Source of all values: a machine-learned model estimating the named method's output, not calculations or measurements. Some random noise has been added.

The ML-HSE06 result for the binding energy of the complex for neutral defects (energy released on pairing) of Fe on Ga's site next to interstitial N in InGaZnO4 (P2/m, an ordered alloy) is about 2.2 eV.
[ML-r²SCAN] The minimum segregation energy (interface minus semiconductor interior, at the most favourable site) for the Pt3Pb (relaxed from COD 1523554)/Si(100) interface with Sc at an interstitial site (remark: an idealized interface) is -2.77 eV.
The table lists the ML-r²SCAN interface segregation energy (lowest-energy interface site minus semiconductor bulk site) for a single B atom replacing Si sitting between the LaPd3 film and the SiGe(100) surface (remark: an idealized interface) as about -0.6 eV.
The dopant segregation energy (positive if the dopant prefers the semiconductor interior to every interface site) for a single C interstitial at the plane of contact between VGe2 and SiGe(110) (remark: an idealized interface), according to ML-r²SCAN, is -2.8 eV.
For a system consisting of the TiSi/SiGe(110) interface with Se substituting for Si (remark: an idealized interface), the ML-r²SCAN dopant segregation energy (best interface site relative to the semiconductor interior, negative if the interface is preferred) is about -2.70 eV.
